Neural-network predictions for materials that may not exist (not first-principles results)

ML-r²SCAN+rVV10 run on Sr2SnS4 (space group Pnma), (0 1 0) surface finished: ionization potential (IP) = 5.22 eV